Estimates, from a fitted model

For each compound: ML-estimated refractive index; ML-estimated fundamental band gap [electronvolts]
Dy3Al5O12 is 1.84 6.38
Cs2As4Pb2Cu2S13 is 2.64 1.38
EuHf₂C₃F₁₄ is 1.41 3.84
LaSnF₅ is 1.70 5.13
Si₆C₃O₂ is 2.46 2.61
MnBH₄F₃ is 1.43 6.11
NaCaCrCl₆ is 1.72 2.71
Mn2Si3H8I6N6 is 1.96 3.72